KTaO3/Ba0.5Pb0.5Zr0.5Ge0.5O3 on LaInO3(001); an ML model of a dielectric-dependent hybrid + spin-orbit coupling (remark: this method failed a lab check); ΔEc (Ba0.5Pb0.5Zr0.5Ge0.5O3 relative to KTaO3): 1.33 eV
β-Al0.25In0.5Ga1.25O3/β-Ga2O3 on β-Ga2O3(−201); an ML model of a dielectric-dependent hybrid + spin-orbit coupling (remark: this method failed a lab check); ΔEc (β-Ga2O3 relative to β-Al0.25In0.5Ga1.25O3): 0.04 eV
Y0.5Bi0.5Al0.5Lu0.5O3/strontium hafnate on SrTiO3(001); an ML model of a dielectric-dependent hybrid + spin-orbit coupling (remark: this method failed a lab check); ΔEc (SrHfO3 relative to Y0.5Bi0.5Al0.5Lu0.5O3): 0.86 eV
barium zirconate/BaxPb1−xTiO3 (x = 0.5) on SrSnO3(001); an ML model of a dielectric-dependent hybrid + spin-orbit coupling (remark: this method failed a lab check); ΔEc (Ba0.5Pb0.5TiO3 relative to BaZrO3): -1.50 eV
BaHf0.75Ti0.25O3/BaSn0.75Ge0.25O3 on LaSc0.25In0.75O3(001); an ML model of a dielectric-dependent hybrid + spin-orbit coupling (remark: this method failed a lab check); ΔEc (BaSn0.75Ge0.25O3 relative to BaHf0.75Ti0.25O3): -2.18 eV
SrZrxHf1−xO3 (x = 0.25)/SrHfxTi1−xO3 (x = 0.25) on YScO3(001); an ML model of a dielectric-dependent hybrid + spin-orbit coupling (remark: this method failed a lab check); ΔEc (SrHf0.25Ti0.75O3 relative to SrZr0.25Hf0.75O3): -1.95 eV
β-(AlxGa1−x)2O3 (x = 0.375)/β-AlGaO3 on β-Al1.5In0.5O3(001); an ML model of a dielectric-dependent hybrid + spin-orbit coupling (remark: this method failed a lab check); ΔEc (β-AlGaO3 relative to β-Al0.75Ga1.25O3): 0.27 eV
lead metastannate/BaxCa1−xZrO3 (x = 0.5) on SrTiO3(001); an ML model of a dielectric-dependent hybrid + spin-orbit coupling (remark: this method failed a lab check); ΔEc (Ba0.5Ca0.5ZrO3 relative to PbSnO3): 1.48 eV